# A fitted model's guesses (not simulated directly)

With ML-r2SCAN+rVV10, we obtain for monoclinic Sc₂Si₂O₇(110) grown on rhombohedral GeTe(11-20) (remark: this method failed a lab check) a work per unit area to separate the interface into two free surfaces of 0.4 J m-2.
Calculations on amorphous Ge14Sb14Se60Te12 with ML-r2SCAN (remark: a learned potential made the glass) yield an ε_s of 15.
Calculations on Be incorporated on the B sublattice in Al₄B₆O₁₅ (R3) with ML-HSE06 (remark: further charges may be stable) yield a trap level E_t − E_v (0/−1) of 1.3 eV.
With ML-r2SCAN+rVV10, we obtain for antimonene monolayer in contact with Ir(100) a rigid work of separation of 2.5 J m-2.
With ML-DD-RSH-CAM, we obtain for Li incorporated on the Mg sublattice in Ba₂BiMgSb (Cmc2₁) (remark: further charges may be stable) a trap level E_t − E_v (0/−1) of 0.0 eV.
With ML-r2SCAN, we obtain for SnBi2Rh4Pb5 (I4/mcm) a predicted electronic band gap of 0.0 eV.
Calculations on ZnSeO₄·H₂O (C2/c) (for T = 300 K) with ML-r2SCAN yield a monoisotopic lattice thermal conductivity of 2.2 W/(m·K).
With ML-r2SCAN+rVV10, we obtain for Fd-3m C(111) on Immm Li2PdO2(001) (remark: this method failed a lab check) a work per unit area to separate the interface into two free surfaces of 2.3 J m-2.
Calculations on In0.3125Al0.0625Ga0.625P/In0.1875Al0.125Ga0.6875P on GaAs(110) with ML-HSE06 with spin–orbit coupling (remark: this method failed a lab check) yield a conduction band offset ΔE_c (positive if lower in In₀.₃₁₂₅Al₀.₀₆₂₅Ga₀.₆₂₅P) of 0.0 eV.
Calculations on a Ta(110) coating on Pt₂Si(101) with ML-r2SCAN+rVV10 (remark: this method failed a lab check) yield a reversible work per unit area to separate the interface into two free surfaces of 4.1 J m-2.
With ML-r2SCAN, we obtain for Zr₃Mo in contact with a-SiO₂ (remark: a learned potential made the glass) an unrelaxed work of adhesion of 3.0 J m-2.
Calculations on a cubic CaO(100)/cubic CuCl(100) heterostructure with ML-r2SCAN+rVV10 with HSE06 band edges yield a valence band offset ΔE_v (positive if lower in CuCl) of -1.3 eV.
Calculations on crystalline YAlC₂ in contact with a-ZrO₂, interfacial oxygen 2 nm⁻² with ML-r2SCAN (remark: a learned potential made the glass) yield an unrelaxed work of adhesion of 4.0 J m-2.
Calculations on a Cu₄FeIn₃Te₈(102) slab (P-4) with ML-r2SCAN+rVV10 yield an ionization potential of 4.9 eV.
With ML-r2SCAN+rVV10, we obtain for Ba2ZnSnS5 (Cmc21) (remark: without LO-TO splitting) a highest optical phonon frequency at Γ of 352 cm⁻¹.
With ML-r2SCAN, we obtain for melt-quenched amorphous Si₂₄.₁Ta₄.₉Ti₃.₆O₆₇.₅ (remark: a learned potential made the glass) a formation energy of -2.9 eV atom⁻¹.
Calculations on the (010) surface of K2B12Cl12 (C2/c) (from the bulk band edges) with ML-r2SCAN yield an ionization potential of 6.7 eV.
With ML-r2SCAN+rVV10, we obtain for InLaSb₂ (P2₁/m) a predicted electronic band gap of 0.0 eV.
With ML-r2SCAN with HSE06's shift, we obtain for melt-quenched amorphous Hf₂₂.₁Si₅.₁La₄.₁Ti₂.₇O₆₆ (remark: a learned potential made the glass; this method failed a lab check) a predicted Tauc gap of 4.6 eV.
Calculations on BaCdP2O7 (Pnma) with ML-r2SCAN yield an effective mass of electrons of 0.5 m₀.
Calculations on Fe₆Ga₆Os (R-3m) with ML-r2SCAN yield an E_f of -0.1 eV atom⁻¹.
Calculations on a cubic MgRh₂O₄(110)/rhombohedral NaScO₂(10-11) heterostructure with ML-r2SCAN+rVV10 with HSE06 band edges yield a valence band offset ΔE_v (positive if lower in NaScO₂) of 1.4 eV.
With ML-r2SCAN+rVV10, we obtain for amorphous Ta74Mg20Hf6 oxide (remark: a learned potential made the glass) a Young's modulus of elasticity of 101 GPa.
With ML-r2SCAN+rVV10, we obtain for TlCd2GaAg2Te5 (Cmcm) (temperature: 300) an average LTC at room temperature excluding isotope scattering, from r2SCAN Boltzmann transport calculations of 0.28 W/(m·K).